- orthorhombic Ca2SiO4 (Pbca): ML-r²SCAN electron Frohlich coupling 2.52
- cubic LaGeBS4 (Fd-3m): ML-r²SCAN electron Frohlich coupling 1.97
- orthorhombic MgPNS2 (Cmc2_1): ML-r²SCAN electron Frohlich coupling 1.54
- tetragonal ScGaO3 (I-4m2): ML-r²SCAN electron Frohlich coupling 1.58
- orthorhombic Sn2TcO6 (Pbcn): ML-r²SCAN electron Frohlich coupling 1.14
- YIn3N4 (P2/c): ML-r²SCAN electron Frohlich coupling 0.43
- Rb2LiNbS4 (P-1): ML-r2SCAN+rVV10 and r2SCAN electron Frohlich coupling 4.6
- rhombohedral Sr4TcSe2Cl6 (R3m): ML-r2SCAN+rVV10 and r2SCAN electron Frohlich coupling 6.0
- orthorhombic Ca2ZnSbP (Cmc2_1): ML-r2SCAN+rVV10 and r2SCAN electron Frohlich coupling 0.84
- hexagonal CsAs4O6Br (P6/mmm): ML-r2SCAN+rVV10 and r2SCAN electron Frohlich coupling 2.94
- tetragonal Ca2Ti2O5Br2 (I4/mmm): ML-r²SCAN electron Frohlich coupling 3.9
- triclinic KDyIn3CuAsSe6 (P-1): ML-r2SCAN+rVV10 and r2SCAN electron Frohlich coupling 1.58
- monoclinic Na3GaS3 (P2_1/c): ML-r²SCAN electron Frohlich coupling 2.05
- BaAl2O4 (P63): ML-r²SCAN electron Frohlich coupling 3.45
- orthorhombic HfNb3Cl14 (Pmc2_1): ML-r2SCAN+rVV10 and r2SCAN electron Frohlich coupling 4.0
- monoclinic La2Bi3Mo3O14F5 (C2/m): ML-r²SCAN electron Frohlich coupling 5.7